Machine-learning estimates, not calculations

At the ML-predicted hybrid DFT (HSE06) level, the F(i)–Li(i) pair in Si (remark: shallow levels aren't counted) shows a (+2/0) level relative to the valence band maximum of 0.29 eV.

According to ML-predicted hybrid DFT (HSE06), the Na(Ga)–N(i) pair in GaAs has a complex binding energy (positive = bound) for Na(Ga)′′ + N(i)^{×} ⇌ (Na(Ga)-N(i))′′ of 0.43 eV.

According to estimated hybrid DFT (HSE06), B on Al's site next to interstitial Mn in wurtzite AlN in P63mc has a complex binding energy (positive = bound) for B(Al)^{×} + Mn(i)^{••} ⇌ (B(Al)-Mn(i))^{••} of 1.31 eV.

According to surrogate hybrid DFT (HSE06), the Ca(Sc)–F(O) pair in C-type Sc2O3 has a complex binding energy (positive = bound) for Ca(Sc)′ + F(O)^{•} ⇌ (Ca(Sc)-F(O))^{×} of 0.54 eV.

According to ML-hybrid DFT (HSE06), the In(Al)–Li(Al) pair in α-Al2O3 (remark: shallow levels aren't counted) has a (+2/+1) level relative to the valence band maximum of 0.14 eV.

According to estimated hybrid DFT (HSE06), the Mg(Al)–As(i) pair in AlAs has a complex binding energy (positive = bound) for Mg(Al)′ + As(i)′ ⇌ (Mg(Al)-As(i))′′ of -0.17 eV.

At the ML-hybrid DFT (HSE06) level, the Al(Ga)–Ni(i) pair in beta-Ga2O3 (remark: shallow levels aren't counted) shows a (+1/0) level relative to the valence band maximum of 3.28 eV.

According to ML-predicted hybrid DFT (HSE06), the Be(Ti)–Li(i) pair in anatase TiO2 in #141 has a complex binding energy (positive = bound) for neutral pair from neutral constituents of 3.1 eV.

At the estimated hybrid DFT (HSE06) level, the Y(Hf)–N(i) pair in monoclinic HfO2 in #14 shows a complex binding energy (positive = bound) for Y(Hf)′ + N(i)′ ⇌ (Y(Hf)-N(i))′′ of -0.04 eV.

According to ML-estimated DFT (r2SCAN), W interstitial migration in In2O3 in #206 (bixbyite, charge state +2) has a migration barrier of 1.7 eV.

At the estimated DFT (r2SCAN) level, Fe migration by the vacancy mechanism in SnO2 in P42/mnm (rutile, on Sn's site, paired with a vacancy of Sn, charge 0) shows a migration barrier of 3.29 eV.

According to surrogate hybrid DFT (HSE06), Cd on Zn's site next to interstitial Co in zinc-blende ZnS in F-43m has a complex binding energy (positive = bound) for Cd(Zn)^{×} + Co(i)′ ⇌ (Cd(Zn)-Co(i))′ of 0.27 eV.

According to ML-hybrid DFT (HSE06), the Na(Si)–S(O) pair in alpha-quartz SiO2 in #154 (remark: shallow levels aren't counted) has a (-1/-3) level's depth below the conduction band minimum of 2.62 eV.

At the surrogate hybrid DFT (HSE06) level, the In(Mg)–Se(O) pair in MgO (remark: shallow levels aren't counted) shows a (+3/+2) level relative to the valence band maximum of 0.26 eV.

According to ML-hybrid DFT (HSE06), the Mg(Ce)–Mg(Ce) pair in ceria (CeO2) in #225 has a complex binding energy (positive = bound) for Mg(Ce)′ + Mg(Ce)^{×} ⇌ (Mg(Ce)-Mg(Ce))′ of 1.13 eV.

According to ML-predicted hybrid DFT (HSE06), the C(Si)–K(i) pair in 4H-SiC has a complex binding energy (positive = bound) for C(Si)^{×} + K(i)^{•} + 2 e⁻ ⇌ (C(Si)-K(i))′ of 0.81 eV.

At the ML-hybrid DFT (HSE06) level, Si on As's site next to Sr on B's site in cubic BAs in F-43m (remark: shallow levels aren't counted) shows a (+1/0) level relative to the valence band maximum of 0.19 eV.

At the estimated hybrid DFT (HSE06) level, Se migration by the vacancy mechanism in InGaAs2 in P-4m2 (ordered zinc-blende, on As's site, paired with a vacancy of As, charge -2) shows a migration barrier of 2.72 eV.

At the ML-hybrid DFT (HSE06) level, the Cd(La)–Na(La) pair in A-type La2O3 (remark: shallow levels aren't counted) shows a (-3/-5) level relative to the valence band maximum of 5.24 eV.

According to ML-predicted hybrid DFT (HSE06), the Ga(O)–Ti(Be) pair in wurtzite BeO in #186 (remark: shallow levels aren't counted) has a (-2/-3) level relative to the valence band maximum of 8.07 eV.

According to surrogate hybrid DFT (HSE06), the Hf(Mo)–Mn(i) pair in 2H-MoS2 (remark: shallow levels aren't counted) has a donor ionization energy (+1/0) of 1.38 eV.

According to surrogate hybrid DFT (HSE06), the As(W)–Va(Se) pair in 2H-WSe2 in #194 has a complex binding energy (positive = bound) for E_F at the VBM of 0.55 eV.

At the surrogate DFT (r2SCAN) level, Fe interstitial migration in LiTaO3 in #161 (rhombohedral, charge state 0) shows a migration barrier of 0.85 eV.

According to ML-predicted hybrid DFT (HSE06), the Li(i)–Li(i) pair in Ge has a complex binding energy (positive = bound) for Li(i)^{•} + Li(i)^{•} + 2 e⁻ ⇌ (Li(i)-Li(i))^{×} of 0 eV.